Rough figures, taken from calculations and perturbed at random

We ran approximate hybrid DFT (HSE06) on the Zn(Ga)–Fe(Ga) pair in monoclinic gallium oxide and found that its binding energy for (Fe(Ga)-Zn(Ga))^{2+} formed from Fe(Ga)^{+} + Zn(Ga)^{+} (positive means attraction) is -0.21 eV.